Machine-learning estimates, not calculations

At the estimated HSE06 level, Sb on Ga's site next to interstitial O in monoclinic Ga2O3 shows a binding energy (positive if they attract) (Sb_Ga(0) + O_i(-2) → Sb_Ga–O_i(-2)) of 0.8 eV. At the estimated r2SCAN level, Mn migration by the interstitial mechanism in LaAlO3 [R-3c] (rhombohedral, charge 0) shows a diffusion barrier of 1.23 eV. According to ML-estimated HSE06, a Co interstitial beside substitutional As on the Si sublattice in diamond cubic Si [Fd-3m] has a binding energy (positive if they attract) (As_Si(+1) + Co_i(0) + e⁻ → As_Si–Co_i(0)) of 0.22 eV. At the surrogate HSE06 level, Si migration by the vacancy mechanism in CaF2 [Fm-3m] (fluorite-type, on Ca's site, paired with a vacancy of Ca, charge -2) shows a long-range migration barrier of 1.61 eV. According to ML-estimated r2SCAN, the +2 state of interstitial Ba atoms in BeO (wurtzite) has a migration barrier of 1.85 eV. According to ML-predicted HSE06, Al on Si's site next to As on O's site in α-quartz SiO2 (remark: shallow levels aren't counted) has a (+2/+1) level measured from the valence band maximum of 1.72 eV. According to estimated HSE06, Al replacing a Zn atom paired with Y replacing a Ga atom in InGaZnO4 [P2/m] (an ordered alloy) has a fixed-charge binding energy for Al_Zn(+1) + Y_Ga(0) → Al_Zn–Y_Ga(+1) of 0.07 eV. According to ML-HSE06, N at an O site next to an extra, interstitial C atom in zircon-type HfSiO4 has a binding energy for N_O(-1) + C_i(+2) → N_O–C_i(+1) of 3.37 eV. According to ML-predicted HSE06, the first-neighbour pair formed by the C_i defect and a single Ca atom replacing Si in β-Si3N4 has a binding energy (positive if they attract) (Ca_Si(-2) + C_i(+1) → Ca_Si–C_i(-1)) of 2.16 eV. At the ML-predicted r2SCAN level, Ag interstitial carrying total charge 0 in LiTaO3 [R3c] (rhombohedral) shows a migration enthalpy of 1.2 eV. According to estimated HSE06, a H interstitial beside C replacing an Al atom in 2H-AlN has a binding energy for all-neutral constituents of 4.66 eV. According to ML-estimated HSE06, Br migration by the interstitial mechanism in Cu2O [Pn-3m] (cuprite, charge +1) has an activation energy for migration of 0.77 eV. At the estimated HSE06 level, a complex of a C_O substitution and substitutional Ca on the La sublattice in hexagonal La2O3 (remark: shallow levels aren't counted) shows a E(-1/-2) − E_VBM of 3.4 eV. At the ML-predicted HSE06 level, a nearest-neighbor pair of a S atom occupying a C site and Mg substituting for Si in 4H-SiC shows a neutral binding energy of 6.18 eV. At the surrogate HSE06 level, lithium at the gallium position paired with an interstitial vanadium atom in CuAu-type In0.5Ga0.5As (ordered alloy) shows an E_bind for EF at midgap (positive if bound) of 1.97 eV. According to surrogate HSE06, a Fe_Ga substitution paired with a Li atom at an interstitial site in zinc-blende GaAs [F-43m] has a complex binding energy, Fe_Ga(-1) + Li_i(+1) → Fe_Ga–Li_i(0) of 0.48 eV. According to ML-estimated HSE06, the Al_In substitutional defect with substitutional As on the In site as its nearest neighbour in bixbyite In2O3 has a stabilization energy of the pair in Al_In(0) + As_In(0) → Al_In–As_In(0) of 0.13 eV. At the ML-estimated HSE06 level, a Ni_i interstitial beside sulfur substituting for nitrogen in wurtzite GaN shows a binding energy (positive if they attract) (S_N(+1) + Ni_i(0) → S_N–Ni_i(+1)) of 0.05 eV. At the ML-HSE06 level, interstitial Mn atoms in charge state +1 in zinc-blende InP shows a migration energy of 0.67 eV. At the surrogate HSE06 level, the Re_Al-Cl_i complex in theta-Al2O3 shows a complex binding energy with E_F at the conduction band's bottom of 0.3 eV. At the surrogate HSE06 level, the 1NN complex of the B_C substitutional defect with Y occupying one C site in C [Fd-3m] (remark: shallow levels aren't counted) shows a 0/-1 level relative to the VBM of 3.26 eV. According to ML-estimated HSE06, Ta in place of one Y atom beside substitutional Nb on the Y sublattice in bixbyite Y2O3 (remark: shallow levels aren't counted) has a -1/-2 ionization level above the VBM of 5.44 eV. According to surrogate HSE06, interstitial Cu beside substitutional Be on the B sublattice in cubic BN has a complex binding energy, Be_B(-1) + Cu_i(+1) → Be_B–Cu_i(0) of 1.37 eV. At the ML-HSE06 level, the nearest-neighbour pair of N substituting for O and Sc substituting for Zr in Hf0.5Zr0.5O2 in hafnia's polar orthorhombic form, with Hf and Zr in alternate (001) planes shows a fixed-charge binding energy (q = +1) of 0.67 eV.